These calculated values have been blurred a little, so none is exact

SnO (space group P4/nmm), interstitial Mn atoms in charge state +2, tetragonal, unpaired electrons: 5 by approximate HSE06 → migration barrier (within the (0 0 1) plane) 0.24 eV
BN, -1 state of P in interstitial configuration, zinc-blende by approximate r2SCAN (remark: The r2SCAN search in the smaller supercell gave a path whose top lies 0.3 eV above this path's highest saddle in that same cell) → long-range migration barrier (in all three dimensions) 5.39 eV
fluorite-type NiSi2, vacancy-assisted Mo on Ni sites (with V_Ni) by approximate r2SCAN (remark: In r2SCAN the search met a form with two or more host atoms on other elements' sites, 2.7 eV under the path's top; The r2SCAN search in 96 sites also met a path whose top is at only about 2.5 eV) → long-range migration barrier (in all three dimensions) 3.33 eV
rhombohedral YOF, interstitially diffusing P in the -1 charge state by approximate r2SCAN → migration barrier (in all three dimensions) 0.79 eV